# Approximate values from a learned model for known or invented materials (not simulated directly)

AlAu2Ga4Ti (P1), (0 1 -2) surface by ML-r2SCAN => electron work function 4.34 eV
Nb3Pd3Sr10 (Pmmm), (0 1 3) surface by ML-r2SCAN => electron work function 2.65 eV
Pt11Sb6 (Pmma), (2 1 0) surface by ML-PBEsol => electron work function 4.79 eV
Au15Cu2In2Mn (C2/m), (3 2 -1) surface by ML-r2SCAN => electron work function 4.87 eV